Estimates for ideal, clean interfaces

Pnma CaH2(001) on Pn-3m Cu2O(111) was studied in ML-predicted r2SCAN+rVV10, where its work of separation per unit area equals 1.34 J/m².
Within ML-predicted r2SCAN+rVV10, BaO₂(001) [I4/mmm]/Cu₂MgSiS₄(010) [Pmn2₁] is found to have a work of separation per unit area of 0.4 J/m².
Within ML-predicted r2SCAN+rVV10, Ta₂Ni(211) [I4/mcm]/Ti₃AlN(111) [Pm3̄m] is found to have a work of separation per unit area of 4.59 J/m².
P213 RhSi(100) on P-3m1 PtSe2(0001) was studied in ML-predicted r2SCAN+rVV10, where its work of separation per unit area equals 0.97 J/m².
Ir(111) [Fm3̄m]/AlAs(110) [F4̄3m] was studied in ML-predicted r2SCAN+rVV10 (remark: this method failed a lab check: work of separation), where its work of separation per unit area equals 2.82 J/m².
TiAl(110) [P4/mmm]/CaMg₂Bi₂(0001) [P3̄m1] was studied in ML-predicted r2SCAN+rVV10 (remark: this method failed a lab check: work of separation), where its work of separation per unit area equals 1.4 J/m².
Within ML-predicted r2SCAN+rVV10, NbPd₃(112) [I4/mmm]/InBO₃(101̄1) [R3̄c] (remark: this method failed a lab check: work of separation) is found to have a work of separation per unit area of 2.06 J/m².
Within ML-predicted r2SCAN+rVV10, PtSb(101̄0) [P6₃/mmc]/TiAlN₂(001) [P4/mmm] [rock salt (100)] is found to have a work of separation per unit area of 1.34 J/m².